Approximate values: calculated results with some random noise added.

What does approximate r2SCAN+rVV10 with HSE06 band edges give for the electron barrier height of ML gallium selenide/AuIn₂(111) (remark: this method failed a lab check: a barrier's change between two contacts, against spectra)? about 0.53 eV.
System: ZrNi2Ga on 4H-SiC(000-1) (remark: this method failed its lab check); functional: approximate r2SCAN with HSE06 band edges; electron barrier height: 1.12 eV.
The short answer is that the approximate r2SCAN+rVV10 with HSE06 band edges electron barrier height for Fm-3m Au(100) on P4/nmm LaSF(001) (remark: this method failed a lab check: a barrier's change between two metals on one substrate) is about -0.01 eV.
The approximate r2SCAN with HSE06 band edges number for the electron barrier height of yttrium monotelluride/SiGe(110) (remark: this method failed its lab check) is about 1.26 eV.
For a system consisting of rhodium(001) deposited on rutile-type tin dioxide (110), the approximate r2SCAN+rVV10 with HSE06 band edges electron barrier height is about -0.5 eV.
We consider NbRh/silicon(111) (remark: this method failed its lab check), for which the approximate r2SCAN with HSE06 band edges electron barrier height is about 0.36 eV.
In this work, the electron barrier height for Yb on β-Ga2O3(001) (remark: this method failed its lab check) at the approximate r2SCAN with HSE06 band edges level is -0.3 eV.
Approximate r2SCAN+rVV10 with HSE06 band edges | Fm-3m Co2FeAl(100) on I-42m Ag2ZnSnS4(001) (remark: this method failed a lab check: a barrier's change between two metals on one substrate) | electron barrier height | 0.3 eV
What does approximate r2SCAN with HSE06 band edges give for the electron barrier height of diyttrium carbide/β-Ga₂O₃(2̄01) (remark: this method failed its lab check)? about 0.37 eV.
Approximate r2SCAN with HSE06 band edges electron barrier height for platinum ditelluride/β-Ga₂O₃(100) (remark: this method failed its lab check): 1.34 eV.
The approximate r2SCAN with hybrid band edges number for the electron tunneling barrier of amorphous Al₀.₆Ta₀.₄O₁.₆₃N₀.₁₈/ML molybdenum ditelluride (remark: a learned potential made the glass; this method failed its lab check) is about 1.0 eV.
Within the approximate r2SCAN+rVV10 with HSE06 band edges approximation, the electron barrier height for a tetragonal tantalum dioxide (100)/tetragonal hafnium oxide (100) stack (remark: this method failed a lab check: a barrier's change between two metals on one substrate) takes the value about 1.5 eV.
For HfRh₃/gallium antimonide (110) (remark: this method failed its lab check), the electron barrier height at the approximate r2SCAN with HSE06 band edges level of theory is 0.65 eV.
If you need the electron barrier height for Yb₃Si₅/gallium nitride (0001̄) (remark: this method failed its lab check), approximate r2SCAN with HSE06 band edges gives 0.70 eV.
Note that the approximate r2SCAN+rVV10 with HSE06 band edges electron barrier height for Cu3Au(111) on La2SiO5(−101) (X1 oxyorthosilicate structure) is 2.78 eV.
